Estimates for ideal, clean interfaces

With ML-estimated r2SCAN+rVV10, we obtain for a Pm-3n V3Sb(100)/F-43m GaP(100) junction (remark: this method failed a lab check: work of separation) a work of separation of 3.2 J/m².
Calculations on Im-3m V(110) on F-43m LiZnP(110) with ML-estimated r2SCAN+rVV10 (remark: this method failed a lab check: work of separation) yield a work of separation of 3.1 J/m².
Calculations on a P-3m1 Nd2O2S(0001)/I4/mmm Ba2ZrS4(001) junction with ML-estimated r2SCAN+rVV10 yield a work of separation of 0.6 J/m².
With ML-estimated r2SCAN+rVV10, we obtain for a Fd-3m ScNi2(111)/Fm-3m Xe(111) junction (remark: this method failed a lab check: work of separation) a work of separation of 0.3 J/m².
With ML-estimated r2SCAN+rVV10, we obtain for a P4/mmm TaRu(110)/I4/mcm Ta2B(001) junction a work of separation of 5.2 J/m².
Calculations on the Al(111)–Ca-terminated orthorhombic perovskite-type CaTiO3(010) interface with ML-estimated r2SCAN+rVV10 (remark: this method failed a lab check: a work of adhesion's change between two substrates) yield a work of separation of 1.1 J/m².
Calculations on the Sr(111)–rock salt-type CaO(001) interface with ML-estimated r2SCAN+rVV10 (remark: this method failed a lab check: a work of adhesion's change between two substrates) yield a work of separation of 0.4 J/m².
With ML-estimated r2SCAN+rVV10, we obtain for a P4/mmm NbRu(110)/Pm-3m NbRh3(111) junction a work of separation of 5.1 J/m².
Calculations on a Fd-3m CoAl2O4(100)/I-42m Ag2ZnSnS4(001) junction with ML-estimated r2SCAN+rVV10 yield a work of separation of 1.3 J/m².
With ML-estimated r2SCAN+rVV10, we obtain for the Pb(111)–Mo-terminated cubic perovskite-type SrMoO3(001) interface (remark: this method has passed no lab check, and failed one on pairs that react) a work of separation of 1 J/m².
With ML-estimated r2SCAN+rVV10, we obtain for I4/mcm Ta5Si3(110) on P-31m SrSb2O6(10-11) (remark: this method failed a lab check: work of separation) a work of separation of 3.2 J/m².
With ML-estimated r2SCAN+rVV10, we obtain for P63/mmc Ti2GaN(0001) on P42/mnm TaO2(110) a work of separation of 3.7 J/m².
With ML-estimated r2SCAN+rVV10, we obtain for a Pm-3m Ca3PN(110)/P2_12_12_1 Ag2GeO3(001) junction a work of separation of 2.8 J/m².
With ML-estimated r2SCAN+rVV10, we obtain for a Fm-3m Cs2GeF6(111)/C2/c SrAl4O7(100) junction a work of separation of 0.5 J/m².
With ML-estimated r2SCAN+rVV10, we obtain for the Na(110)–TaN(10−10) (tungsten carbide type) interface (remark: this method has passed no lab check, and failed one on pairs that react) a work of separation of 1.4 J/m².
With ML-estimated r2SCAN+rVV10, we obtain for the Ag(001)–K2NiF4-type Sr2TiO4(001) interface (remark: this method failed a lab check: a work of adhesion's change between two substrates) a work of separation of 0.7 J/m².
With ML-estimated r2SCAN+rVV10, we obtain for an Immm Na2PtO2(011)/R-3c LaAlO3(10-14) junction a work of separation of 0.8 J/m².
With ML-estimated r2SCAN+rVV10, we obtain for an I4/mcm Zr2Si(101)/I4_1/amd Sn(101) junction a work of separation of 2.7 J/m².
With ML-estimated r2SCAN+rVV10, we obtain for the Pt3Sn(111)–rock salt-type TaC(110) interface (remark: this method has passed no lab check, and failed one on pairs that react) a work of separation of 4.1 J/m².
With ML-estimated r2SCAN+rVV10, we obtain for an Imma BaAg2(011)/Fddd TiSi2(001) junction a work of separation of 1.4 J/m².
Calculations on Fm-3m PbSe(100) on I4/mmm Ba3In2O6(001) with ML-estimated r2SCAN+rVV10 yield a work of separation of 1.1 J/m².
Calculations on a P6/mmm YbSi2(11-20)/Fddd TiSi2(001) junction with ML-estimated r2SCAN+rVV10 yield a work of separation of 2.2 J/m².
Calculations on an I4_1md TaAs(101)/Im-3m Ta(100) junction with ML-estimated r2SCAN+rVV10 yield a work of separation of 4.4 J/m².
With ML-estimated r2SCAN+rVV10, we obtain for Pm-3m TiRu(111) on Fm-3m Pt(100) a work of separation of 5.7 J/m².
Calculations on a Pm-3m LuMg(110)/Fd-3m ZrMo2(111) junction with ML-estimated r2SCAN+rVV10 yield a work of separation of 3.6 J/m².
With ML-estimated r2SCAN+rVV10, we obtain for a Fm-3m Au(100)/P4/mmm MnGa(001) junction a work of separation of 3.5 J/m².
With ML-estimated r2SCAN+rVV10, we obtain for a Pm-3m MgAu(111)/P2_1/m HfTe3(001) junction a work of separation of 0.9 J/m².
Calculations on an I4_1/amd YSi2(103)/Fm-3m Pb(100) junction with ML-estimated r2SCAN+rVV10 yield a work of separation of 0.9 J/m².
Calculations on a Pm-3m HoMg(100)/R-3m Sb(0001) junction with ML-estimated r2SCAN+rVV10 yield a work of separation of 1.9 J/m².
With ML-estimated r2SCAN+rVV10, we obtain for a Pnma Sr2Ge(001)/I4/mmm Sr2TiO4(001) junction a work of separation of 0.7 J/m².
With ML-estimated r2SCAN+rVV10, we obtain for a Fm-3m Ac(111)/Pmmn Ag3Sn(100) junction a work of separation of 1.9 J/m².
Calculations on a P6/mmm NbB2(10-11)/Pm-3m TiRe(111) junction with ML-estimated r2SCAN+rVV10 yield a work of separation of 4.2 J/m².